Surrogate-model predictions

Calculations on P63/mmc Lu(0001) on Pm-3m NdB6(111) with estimated r²SCAN+rVV10 yield a work of separation per unit area of 2.86 J m⁻².